Estimates, from a fitted model

For each compound: ML-estimated ε_∞; ML-estimated energy gap [electron-volts]; ML-estimated bulk modulus [GPa]
Pb0.98Sn0.02I2: 7.1 2.46 15.1
CsErV12Si3S26: 9.0 0.53 73
EuInO3: 4.43 3.16 167
Ca9Ti3N10: 5.6 2.21 93
CdY2O4: 3.74 4.18 138
Rb3GaBr6: 2.78 3.81 13.0
Al1.6Ga0.4O3: 3.10 7.46 220
V2CuS5 [Pmmn]: 14.2 0.38 74